Throughout this document, values are a machine-learned model's estimates of what the named functional would produce, not calculations or measurements. Some random noise has been added.

With the surrogate hybrid DFT (HSE06) functional, the binding energy (positive if they attract) (between neutral defects) for a defect pair of Be replacing Y and Zr replacing Y in cubic yttrium oxide works out to 4.80 eV.
The surrogate DFT (r2SCAN) prediction for the separation energy per unit area (after relaxation, impurity kept on the side that minimizes the energy) of the CuZn(110)/A-type sesquioxide-structured La₂O₃(0001) stack with a sheet density of 6.4e14 O atoms per cm² between the layers (remark: not checked against measurements) is 1.03 J m⁻².
We consider an In–vacancy defect pair (In_{Hf}–Va_{O}) in ferroelectric orthorhombic HfO2, for which the surrogate hybrid DFT (HSE06) pairing energy (positive means attraction) for neutral pair from neutral constituents is 4.29 eV.
Applied to the complex formed by Pd at an interstitial site and substitutional Hf in silicon, surrogate hybrid DFT (HSE06) gives the association energy (energy released on pairing) for neutral defects as about 0.9 eV.
Result for the complex formed by Se incorporated on the As sublattice and the H interstitial in zinc blende aluminum arsenide (F$\bar{4}$3m), surrogate hybrid DFT (HSE06) level, pairing energy for neutral defects (positive means attraction): 0.80 eV.
Surrogate DFT (r2SCAN) | Zn at a site normally held by Ge where YGa meets Ge(100) (remark: an idealized interface) | energy of segregation (dopant at the optimal interface site minus dopant in the semiconductor) | -1.1 eV
